ML estimates for materials that may not exist:

When fcc Pt(111)/Td-TaIrTe4(001) is calculated with ML-r2SCAN+rVV10 (remark: this method failed a lab check), the work of separation (WoS) is 1.4 J m-2. We ran ML-HSE06 on PrInO3 (space group P63cm) (remark: 4f levels left out) and found that its predicted band gap is 3.5 eV.